These calculated values have been blurred a little, so none is exact

Q: What does approximate hybrid DFT (HSE06) give for vanadium (V, which isn't a vacancy) on Si's site next to interstitial C in 4H-SiC [P63mc]?
A: The binding energy (positive if they attract) (between neutral defects) is 2.04 eV.

Task: estimate the approximate HSE06 result for a complex of C replacing a N atom and substitutional O on the N sublattice in β-Si3N4.
Answer: stabilization energy of the pair in C_N(+1) + O_N(+1) → C_N–O_N(+2) -0.46 eV

Task: estimate the approximate HSE06 result for the Li_Zn-V_Zn pair in InGaZnO4 [P2/m] (an ordered alloy) (remark: the host may rearrange around Li_Zn–v_Zn(0); the host may rearrange around v_Zn(+1); a lower state of v_Zn(+1) may be missing).
Answer: binding energy of the 0 complex 0.46 eV

Task: estimate the approximate HSE06 result for Y occupying one Zr site paired with substitutional Al on the Si site at nearest-neighbour distance in ZrSiO4 [I41/amd].
Answer: binding energy of the pair in charge state -1 -0.14 eV

Q: What does approximate HSE06 give for Nb on Hf's site next to a vacancy of O in monoclinic HfO2 [P21/c]?
A: The reaction energy gain for Nb_Hf(+1) + v_O(+2) → Nb_Hf–v_O(+3) is -0.55 eV.

Task: estimate the approximate HSE06 result for a complex of the Zn-on-Al substitution and the Be_Al substitutional defect at nearest-neighbour separation in wurtzite AlN.
Answer: energy released by the reaction Be_Al(-1) + Zn_Al(-1) → Be_Al–Zn_Al(-2) -0.85 eV

Q: What does approximate HSE06 give for C on the Si site next to a N atom occupying an O site in quartz (SiO2) [P3221]?
A: The charge-conserving binding energy for C_Si(0) + N_O(0) → C_Si–N_O(0) is 0.98 eV.

Q: What does approximate HSE06 give for Bi on Si's site next to Se on Si's site in silicon?
A: The charge-conserving binding energy for Bi_Si(0) + Se_Si(0) → Bi_Si–Se_Si(0) is 1.13 eV.

Q: What does approximate HSE06 give for Sn at a site normally held by In and one Be atom in place of a host Ga atom side by side in CuAu-I ordered InGaAs2 [P-4m2] (an ordered alloy) (remark: Be_Ga–Sn_In(0) can rearrange into a lower defect)?
A: The binding energy (positive if they attract) (Fermi level at mid-gap) is 0.47 eV.

Task: estimate the approximate HSE06 result for one Si atom in place of a host Ga atom as a nearest neighbour of the In-on-Ga substitution in β-Ga2O3 [C2/m].
Answer: binding energy with pair and constituents neutral -0.16 eV

Q: What does approximate HSE06 give for Na substituting for Mg next to a V_Mg vacancy in rock-salt MgO?
A: The binding energy (positive if they attract) (Na_Mg(0) + v_Mg(+1) → Na_Mg–v_Mg(+1)) is 0.1 eV.

Task: estimate the approximate HSE06 result for Ti replacing a Hf atom paired with a H atom at an interstitial site in HfZrO4 [Pc] (an ordered alloy).
Answer: binding energy for all-neutral constituents 1.92 eV

Q: What does approximate HSE06 give for Hf on Al's site next to Mg on Al's site in rhombohedral LaAlO3?
A: The fixed-charge binding energy (q = +1) is -0.45 eV.

Q: What does approximate HSE06 give for a complex of substitutional chlorine on the selenium sublattice and the selenium vacancy in zinc-blende ZnSe [F-43m] (remark: the host may rearrange around Cl_Se–v_Se(-1))?
A: The reaction energy gain for Cl_Se(+1) + v_Se(0) + 2 e⁻ → Cl_Se–v_Se(-1) is 0.98 eV.

Q: What does approximate HSE06 give for Ge on Y's site next to Si on Y's site in cubic Y2O3 [Ia-3] (remark: the host may rearrange around Ge_Y–Si_Y(+4))?
A: The association energy for Ge_Y(+1) + Si_Y(+2) + h⁺ → Ge_Y–Si_Y(+4) is 0.17 eV.

Q: What does approximate HSE06 give for Zr on the In sublattice with substitutional F on the O site as its nearest neighbour in bixbyite In2O3 [Ia-3]?
A: The binding energy with pair and constituents neutral is -0.36 eV.